% SrSb2Te4: ML-estimated bulk modulus = 32.2 GPa
% Co4Nb2Se9: ML-estimated bulk modulus = 25.5 GPa
% MgN2 [Pa-3]: ML-estimated bulk modulus = 106 GPa